Estimates from a network trained on simulations for materials that may not exist (not first-principles results):

compound & method & specific interfacial energy [J/m2] \\
\hline
NbN on InAs(001) & ML-r2SCAN & 0.54 \\
ZrNi$_{2}$Ga contact to SiGe (110) & ML-r2SCAN & 0.26 \\
LaSe contact to AlGaSb$_{2}$ (110) & ML-r2SCAN & 0.32 \\
CuAl contact to diamond (001) & ML-r2SCAN & 3.89 \\
RhTe contact to InGaAs$_{2}$ (001) & ML-r2SCAN & 0.52 \\
Ir on GaN(10-10) & ML-r2SCAN & 2.52 \\
Nb$_{6}$C$_{5}$ contact to InAs (001) & ML-r2SCAN & 1.13 \\
YNi$_{3}$ contact to 6H-SiC (000$\bar{1}$) & ML-r2SCAN & 1.06 \\